Estimates, from a fitted model

For each compound: ML-estimated energy gap [eV]; ML-estimated elastic modulus E [GPa]; ML-estimated highest zone-centre phonon frequency [cm^-1]; ML-estimated thermal conductivity [W/(cm K)]
NiTi2H2N4 1.6 200 2025 0.051
CsBi0.53N6.47 3.3 24 2150 0.013
Li0.94Ag0.06MgAs 1.5 80 356 0.044
Sn2SbS1.9Se0.1I3 1.6 25 282 0.0053
KAuCl4O12 (#1) 3.2 21 1142 0.014
Cd0.6Ca0.4Al2O4 5.1 130 868 0.034
In2Ag2Te6Si 1.2 37 368 0.0057
KCoS2 1.1 53 412 0.041
Sr2CaMoS6 1.6 55 454 0.012
Ge2H6S 5.1 15 2459 0.044
SrYAgSe3 2.2 68 190 0.011
RbScTe2 1.7 48 227 0.015
La2V0.8P1.2IO9 3.5 90 1115 0.019
LiNbSe2O8 3.7 73 978 0.019
Cs5K6(BSe2)11 2.8 16 884 0.011
AgInO1.6S0.4 1.8 90 597 0.018
YCsF6 3.2 29 543 0.013
Bi1.99Sr0.01S3 1.3 49 293 0.009
Tl2CuGe2O6 2.6 62 874 0.022
Ba2Sb2S3O2 2.4 49 670 0.011
MgSmTlSe3 1.9 55 240 0.008
FeLiSi3O8 3.5 110 1157 0.040
As8Pb7S17.1Te1.9 1.4 39 354 0.0057
CdAl3Y5O13 5.3 170 823 0.032